NaBa3SbO6 (space group R-3c), (01-12) surface
functional: ML-DFT-r2SCAN
ionization potential: 3.19 eV

Y3Al9Zn4In2Sn (space group No. 166)
functional: ML-DFT-r2SCAN
formation energy: -0.28 eV per atom

In6Se (space group No. 166), paired In-on-Se and Se-on-In antisites, charge: 0
functional: ML-DFT-r2SCAN
energy to exchange two nearby atoms: 0.78 eV

Ca3Zn2Ag4Ge3Se2S10 (space group No. 3)
functional: ML-DFT-HSE06
remark: without LO-TO splitting
highest zone-center phonon frequency: 407 cm⁻¹

NbAu2 (10-11) on NaLuS2 (10-14)
functional: ML-r²SCAN+rVV10 with HSE06 band edges
remark: this method failed a lab check
electron barrier: 0.93 eV

interface between RuAl (110) and PtSi (011) (MnP type)
functional: ML-r²SCAN+rVV10
remark: this method failed a lab check
work of separation: 3.26 J/m²

K7NaSb8O16F16 (space group No. 1)
functional: ML-r²SCANh
static dielectric constant: 8.3

K2CaCd2O4 (space group No. 12)
functional: ML-r²SCAN, quasi-harmonic to first order
mean linear thermal expansion at 300 K by r2SCAN: 16.1 10⁻⁶/K

Ni4GaSb3 (space group No. 71)
functional: ML-DFT-r2SCAN
estimated band gap: 0.00 eV

silver gallium germanium sulfide (space group No. 82), Os_Ga
functional: ML-DFT-HSE06
remark: further charges may be stable
transition level above valence band (0/-1): 2.09 eV

(ZrO2)0.887(SiO2)0.082(La2O3)0.031 glass
functional: ML-DFT-r2SCAN
remark: a learned potential made the glass
static dielectric constant: 22.3

Ba4YBi2AsO12 (space group No. 123)
functional: ML-DFT-HSE06
estimated band gap: 1.00 eV